# Predictions of a model fitted to DFT for real and hypothetical materials

V3AuCu2O12 [C2/c], point defect N_O by ML-HSE06 (remark: further charges may be stable) -> trap level Et − Ev (+1/0) 0.81 eV
AlGaK2S4 [I-4], point defect Ga_S by ML-HSE06 (remark: further charges may be stable) -> trap level Et − Ev (+1/0) 2.21 eV
SrTe2 [Pa-3], point defect V_Te by ML-DD-RSH-CAM (remark: further charges may be stable) -> trap level Et − Ev (+1/0) 0.53 eV
SrSiF6 [R-3m], point defect Ta_Si by ML-DD-RSH-CAM (remark: further charges may be stable) -> trap level Et − Ev (+1/0) 8.00 eV
MgS [P63mc], interstitial Li by ML-HSE06 (remark: further charges may be stable) -> trap level Et − Ev (+1/0) 4.52 eV
Rb4SeS [C2221], Br on Se's site by ML-r2SCAN+rVV10 with HSE06 band edges (remark: further charges may be stable) -> trap level Et − Ev (+1/0) 2.57 eV
AuSi3C4As [P3m1], point defect Si_C by ML-DD-RSH-CAM (remark: further charges may be stable) -> trap level Et − Ev (+1/0) 0.06 eV
RaAg2S2 [Pnma], La on Ag's site by ML-HSE06 (remark: further charges may be stable) -> trap level Et − Ev (+1/0) 1.72 eV
GeSeS [P21/c], point defect Sb_Ge by ML-r2SCAN+rVV10 with HSE06 band edges (remark: further charges may be stable) -> trap level Et − Ev (+1/0) 1.20 eV
CdP2 [C2/c], point defect V_P by ML-DD-RSH-CAM (remark: further charges may be stable) -> trap level Et − Ev (+1/0) 0.90 eV
Sr2Si [Pnma], point defect C_Si by ML-r2SCAN with HSE06 band edges (remark: further charges may be stable) -> trap level Et − Ev (+1/0) 0.48 eV
Sc2S3 [Fddd], point defect Li_i by ML-HSE06 (remark: further charges may be stable) -> trap level Et − Ev (+1/0) 1.97 eV
AsSe2 [C2], point defect Cl_Se by ML-r2SCAN+rVV10 with HSE06 band edges (remark: further charges may be stable) -> trap level Et − Ev (+1/0) 1.05 eV
Bi4Ti3O12 [Pc], Zr on Ti's site by ML-r2SCAN with HSE06 band edges (remark: further charges may be stable) -> trap level Et − Ev (+1/0) 0.45 eV
Rb3SbO3 [P213], point defect O_Rb by ML-HSE06 (remark: further charges may be stable) -> trap level Et − Ev (+1/0) 0.85 eV
YLa3B12O24 [C2/c], point defect Sr_B by ML-HSE06 (remark: further charges may be stable) -> trap level Et − Ev (+1/0) 0.92 eV
As2SeS2 [P21/c], point defect Br_Se by ML-r2SCAN+rVV10 with HSE06 band edges (remark: further charges may be stable) -> trap level Et − Ev (+1/0) 1.30 eV
Al2Te3 [P21/c], Ge on Al's site by ML-HSE06 (remark: further charges may be stable) -> trap level Et − Ev (+1/0) 0.99 eV
Ga2ZnGeN4 [I-42m], point defect S_N by ML-r2SCAN with HSE06 band edges (remark: further charges may be stable) -> trap level Et − Ev (+1/0) 3.02 eV
SnHgAg2Se3S [Cm], point defect V_Sn by ML-r2SCAN+rVV10 with HSE06 band edges (remark: further charges may be stable) -> trap level Et − Ev (+1/0) 0.46 eV
arsenopyrite-type RhSb2, point defect H_i by ML-HSE06 (remark: further charges may be stable) -> trap level Et − Ev (+1/0) 0.14 eV
MgGeO3 [Cmcm], point defect H_i by ML-HSE06 (remark: further charges may be stable) -> trap level Et − Ev (+1/0) 4.64 eV
K3BAs2 [C2/c], point defect Si_B by ML-r2SCAN+rVV10 with HSE06 band edges (remark: further charges may be stable) -> trap level Et − Ev (+1/0) 0.47 eV
Ca2BaF6 [I4/mmm], point defect V_F by ML-HSE06 (remark: further charges may be stable) -> trap level Et − Ev (+1/0) 7.50 eV